| formula | space group | system | theory | remark | result |
|---|---|---|---|---|---|
| Tl(10-10)–BiOCl monolayer interface | - | - | ML-r2SCAN+rVV10 | - | unrelaxed work of separation 0.30 J/m² |
| cadmium silicon phosphide (CdSiP$_{2}$) | Pna2$_{1}$, no. 33 | (100) facet | ML-r²SCAN | - | ionization potential 5.57 eV |
| BL SnAsHO$_{3}$ | - | - | ML-r2SCAN+rVV10 | this method failed a lab check | work of separation 0.329 J/m² |
| BaY on amorphous HfSiO$_{4}$ | - | - | ML-r²SCAN | a learned potential made the glass; this method failed a lab check | effective work function 3.60 eV |